Estimates for ideal, clean interfaces

{"compound": "YMg(110) deposited on YGe(001)", "method": "ML-r²SCAN+rVV10", "ideal work of separation [J/m²]": 1.97}
{"compound": "Be(0001) in contact with Sc-terminated ScB2(0001)", "method": "ML-r²SCAN+rVV10", "remark": "this method has passed no lab check, and failed one on pairs that react", "ideal work of separation [J/m²]": 3.23}
{"compound": "I41/a CaWO4(101) on Pna21 ZnSiN2(120)", "method": "ML-r²SCAN+rVV10", "ideal work of separation [J/m²]": 1.19}
{"compound": "TeO3(11-20) deposited on Rb2PbCl6(110)", "method": "ML-r²SCAN+rVV10", "ideal work of separation [J/m²]": 0.42}
{"compound": "CaAg(111) deposited on Hf3Si2(110)", "method": "ML-r²SCAN+rVV10", "ideal work of separation [J/m²]": 2.27}
{"compound": "CoAl(100) deposited on LaRu2(111)", "method": "ML-r²SCAN+rVV10", "ideal work of separation [J/m²]": 3.7}
{"compound": "P6/mmm ScB2(0001) on Pm-3m TbHg(111)", "method": "ML-r²SCAN+rVV10", "ideal work of separation [J/m²]": 3.99}
{"compound": "PdCoO2(0001) deposited on YOF(0001)", "method": "ML-r²SCAN+rVV10", "remark": "this method failed a lab check: work of separation", "ideal work of separation [J/m²]": 0.91}
{"compound": "Rh(001) in contact with TiAl-terminated Ti3AlC(001)", "method": "ML-r²SCAN+rVV10", "remark": "this method has passed no lab check, and failed one on pairs that react", "ideal work of separation [J/m²]": 5.11}
{"compound": "Ir(111) in contact with NaCl(001)", "method": "ML-r²SCAN+rVV10", "remark": "this method failed a lab check: a work of adhesion's change between two substrates", "ideal work of separation [J/m²]": 0.49}
{"compound": "Ni(001) in contact with Ga-terminated Ti2GaC(0001)", "method": "ML-r²SCAN+rVV10", "remark": "this method has passed no lab check, and failed one on pairs that react", "ideal work of separation [J/m²]": 4.39}
{"compound": "TiAlN2(001) [rock salt (100)] deposited on SnO2(110)", "method": "ML-r²SCAN+rVV10", "remark": "this method failed a lab check: work of separation", "ideal work of separation [J/m²]": 2.55}
{"compound": "PdAs2(111) deposited on Pt(111)", "method": "ML-r²SCAN+rVV10", "ideal work of separation [J/m²]": 3.25}
{"compound": "P6222 TaGe2(10-10) on R-3m PtTe(0001)", "method": "ML-r²SCAN+rVV10", "ideal work of separation [J/m²]": 1.41}
{"compound": "Ir(100) deposited on WTe2(001)", "method": "ML-r²SCAN+rVV10", "ideal work of separation [J/m²]": 1.72}
{"compound": "Sr3SnO(110) deposited on TiRu(100)", "method": "ML-r²SCAN+rVV10", "ideal work of separation [J/m²]": 1.74}